B4COCl6 (R3m), (01-15) surface by ML-DFT-r2SCAN => ionization energy 6.86 eV
Hf7SiO16 (P-1, no. 2), (011) slab by ML-DFT-r2SCAN => ionization energy 7.02 eV